Rough figures, taken from calculations and perturbed at random

Crystal  System  Theory  Result
m-hafnia  F–Sr defect pair (F(O)–Sr(Hf))  approximate HSE06  binding energy (> 0 is attractive) for Fermi energy at the conduction band edge 0.86 eV
3C-silicon carbide  Ti hopping between interstitial positions, +4 charge state  approximate HSE06  three-dimensional migration energy 3.42 eV